Properties predicted by machine learning for real and hypothetical materials (not calculations).

Li$_{3}$AgS$_{2}$ (Ibam, #72), (211)-oriented surface, from the bulk band edges by ML-r2SCAN+rVV10 -> ionization potential 4.81 eV
Ti$_{4}$IrTe$_{4}$ (P2$_{1}$/c, #14), (001)-oriented surface by ML-r²SCAN -> work function 4.33 eV
P4/mmm MnPt(110) on P-3m1 BaMg2P2(0001) by ML-r2SCAN+rVV10 with HSE06 band edges (remark: this method failed a lab check) -> electron barrier 0.35 eV
Zn4P6ON12 (I-43m), Li on Zn's site by ML-r2SCAN with HSE06 band edges (remark: further charges may be stable) -> transition level above valence band (0/-1) 0.86 eV
Ta$_{3}$CoC$_{2}$ (P6$_{3}$/mmc, #194), (10$\bar{1}$0)-oriented surface by ML-r²SCAN -> adsorption energy of F by r2SCAN -2.27 eV
AuSn (10$\bar{1}$0) [P6$_{3}$/mmc]/silver phosphate (100) [P$\bar{4}$3n] junction by ML-r2SCAN+rVV10 (remark: this method failed a lab check) -> work of separation 1.37 J/m²
amorphous Ta48Si27Y25 oxide by ML-r²SCAN (remark: a learned potential made the glass) -> estimated gap with tail states 3.92 eV
lithium niobite (0001) [P6$_{3}$/mmc]/Ca$_{3}$BN$_{3}$ (110) [P4/mmm] junction by ML-r2SCAN+rVV10 (remark: this method failed a lab check) -> work of separation 1.22 J/m²
Mg$_{2}$BeSe$_{3}$ (Cmc2$_{1}$, #36), temperature: 300 by ML-r²SCAN -> mean lattice thermal conductivity with one isotope of each element at 300 K by the Boltzmann equation in r2SCAN 15.4 W/(m K)
Ca$_{3}$In$_{6}$SiGe$_{9}$ (R32, #155) by ML-r²SCAN -> plasma frequency 1.71 eV
BaMg$_{2}$As$_{2}$ (P$\bar{3}$m1, #164), Mg$_{\mathrm{i}}$ by ML-r2SCAN+rVV10 with HSE06 band edges (remark: further charges may be stable) -> transition level above valence band (+1/0) 1.66 eV
SnAs$_{2}$ (Pbam, #55), paired As-on-Sn and Sn-on-As antisites, charge: 0 by ML-r2SCAN+rVV10 -> energy to exchange two nearby atoms 0.69 eV